formula	space group	case	theory	remark	result
Al2CuAgTe4	I-42m	Ag–Cu exchange defect, charge: 0	ML-DFT-r2SCAN	-	energy to exchange two nearby atoms 0.04 eV
Al4Sb3As	P-43m	neutral Sb vacancy, Sb-rich	ML-r2SCAN+rVV10	-	defect formation energy 3.98 eV
orthorhombic PtGeSe(010) on cubic NaCl(100)	-	-	ML-r2SCAN+rVV10 with HSE06 band edges	-	valence offset (film less substrate) 2.10 eV
BiCdO3	R3	Al on Bi's site	ML-DFT-HSE06	further charges may be stable	transition level above valence band (0/-1) 1.08 eV
Fe5ZrGe	Pmma	-	ML-r2SCAN, from the Fermi surface	-	mean plasma frequency 2.79 eV
CaWO4(112) (scheelite structure)/Mg(0001) interface	-	-	ML-r2SCAN+rVV10	this method failed a lab check	work of separation 0.67 J/m²
2L-CuGa6N6H4Ta2	-	-	ML-r2SCAN+rVV10	this method failed a lab check	work of separation 0.402 J/m²
Pb6Rh6SrBa2	P4/nmm	-	ML-DFT-r2SCAN	-	bulk modulus 69 GPa
IrNi8Co3In6Cd18	P-31m	-	ML-DFT-r2SCAN	-	plasma frequency 3.29 eV
layered perovskite Ti2Ca3O7	-	(100) slab	an ML model of the study of adsorption in HSE06 (starting from r2SCAN's structures)	-	adsorption energy of F by HSE06 0.93 eV
Cu3Ti4Hf2N3	Pc	-	ML-DFT-r2SCAN	-	resistivity at 300 K 66 μΩ cm
amorphous B33Ni26Si25Zr16 oxide	-	-	ML-r2SCAN with HSE06's shift	a learned potential made the glass; this method failed a lab check	predicted Tauc gap 5.30 eV